A fitted model's guesses for real and hypothetical materials (not calculations):

Q: What does ML-r2SCAN give for Ca1 Ga3 Rh2 (Cmcm)?
A: The predicted energy band gap is 0.00 eV.

Task: estimate the ML-r2SCAN result for Ca8 Co2 Mg1 (Cm).
Answer: predicted energy band gap 0.00 eV

Q: What does ML-r2SCAN give for CaLu3CO3 (R3m)?
A: The predicted energy band gap is 0.00 eV.

Task: estimate the ML-r2SCAN+rVV10 result for Ge3 I10 Rb4 (I4/mmm).
Answer: predicted energy band gap 0.76 eV

Q: What does ML-r2SCAN give for NiC2O2Cl2 (C2/c)?
A: The predicted energy band gap is 2.32 eV.

Q: What does ML-r2SCAN+rVV10 give for Au1 Pd1 Te3 Ti1 (Cmc2_1)?
A: The predicted energy band gap is 0.00 eV.

Task: estimate the ML-r2SCAN+rVV10 result for P2 Pb3 Pt1 (C2/c).
Answer: predicted energy band gap 0.00 eV

Q: What does ML-r2SCAN+rVV10 give for Ni1 S2 Se4 Ta2 (C2)?
A: The predicted energy band gap is 0.00 eV.

Task: estimate the ML-r2SCAN result for C2 Ir1 Y1 (Amm2).
Answer: predicted energy band gap 0.00 eV

Q: What does ML-r2SCAN+U give for Mn2Sn(PO4)3 (R-3c)?
A: The predicted energy band gap is 0.00 eV.

Task: estimate the ML-r2SCAN result for Hf4 S3 Sb4 Se5 Sr1 (I-4m2).
Answer: predicted energy band gap 0.00 eV

Task: estimate the ML-r2SCAN+rVV10 result for Ge1 Sn1 Te4 Tl2 (C2).
Answer: predicted energy band gap 0.42 eV